Rough figures, taken from calculations and perturbed at random

| Compound | Space group | System | Functional | Remark | Result |
|---|---|---|---|---|---|
| 4H-SiC | - | C on Si's site next to Mg on Si's site | approximate HSE06 | - | neutral-state association energy -0.04 eV |
| monoclinic HfO2 | - | 1NN complex of a vacant Hf site with the Sn-on-Hf substitution | approximate HSE06 | the host may rearrange around Sn_Hf–v_Hf(0); Sn_Hf–v_Hf can rearrange into a lower defect; the host may rearrange around v_Hf(0) | binding energy (positive if they attract) (Sn_Hf(0) + v_Hf(0) → Sn_Hf–v_Hf(0)) -0.52 eV |
| wurtzite GaN | - | Be_Ga-Zn_Ga complex | approximate HSE06 | - | binding energy in the neutral charge state 0.33 eV |
| α-Al2O3 | R-3c | complex of substitutional C on the O sublattice and Ti substituting for Al | approximate HSE06 | - | binding energy (positive if they attract) (C_O(-1) + Ti_Al(+1) → C_O–Ti_Al(0)) 1.81 eV |
| silicon | - | Sn occupying one Si site directly beside B substituting for Si | approximate HSE06 | - | binding energy with the Fermi level at mid-gap 0.12 eV |